Surrogate-model predictions

| formula | symmetry | system | method | association energy for Be_Hf(0) + F_O(+1) → Be_Hf–F_O(+1) [eV] |
|---|---|---|---|---|
| monoclinic HfO2 | P21/c | single F atom replacing O next to Be occupying one Hf site | estimated HSE06 | 0.64 |